The numbers that follow are not calculations or measurements: all are machine-learned estimates of what the specified method would give. Some random noise has been added.

The value we adopt for the ML-DFT-HSE06 overall cluster binding energy (all species neutral, positive when more stable than the fully separated parts) of a complex of one vacancy and one Zn and three S on adjoining lattice sites in diamond-cubic Ge is 7.5 eV.
The ML-DFT-HSE06 number for the total neutral-cluster binding energy of the dopant-decorated vacancy NIn3V in diamond-cubic Ge is 4.58 eV.
For Fe_Si-H_i in zinc-blende Si0.5Ge0.5 (ordered alloy structure), ML-DFT-HSE06 gives the association energy (isolated defects minus complex) for neutral defects as 2.4 eV.
ML-DFT-HSE06 binding energy (positive if they attract) (between neutral defects) for a silicon vacancy defect next to a selenium-on-silicon substitution in zincblende SiGe (F4̄3m, long-range-ordered alloy): 2.09 eV.
With exchange and correlation described by ML-DFT-HSE06, the interstitial-to-cluster binding energy for Mn at an interstitial site added to a monovacancy with one Bi substituted in its first shell in silicon-I (remark: all defects neutral) is 2.7 eV.
If ML-DFT-HSE06 is used for the Au(i)-F(i) associate in zinc-blende SiGe (modeled as an ordered alloy), the resulting complex binding energy (neutral defects, isolated defects minus complex) is about 1.6 eV.
The ML-DFT-HSE06 functional places the incremental binding energy (separate cluster and interstitial minus the combined complex, all neutral) for an interstitial Al atom bound to the dopant-decorated vacancy PV in germanium (Ge) at 5.7 eV.
At the ML-DFT-HSE06 level, the binding energy (positive if bound) for neutral defects for O at an interstitial site complexed with C at an interstitial site in diamond-cubic Ge is about 0.43 eV.
In the ML-DFT-HSE06 description of Mg on Si's site next to S on Si's site in zinc-blende SiGe (F-43m, an ordered alloy), the binding energy (positive if they attract) (between neutral defects) is 1.89 eV.
Using ML-DFT-HSE06, we find that the binding energy (positive if they attract) (between neutral defects) for O on Si's site next to interstitial Hf in zinc-blende SiGe (F-43m, an ordered alloy) is 3.09 eV.
What does ML-DFT-HSE06 give for the association energy for neutral pair from neutral constituents (isolated defects minus complex) of the Hf-Pd pair (Hfᵢ–Pdᵢ) in zinc-blende Si₀.₅Ge₀.₅ (F4̄3m, ordered alloy)? 0.83 eV.
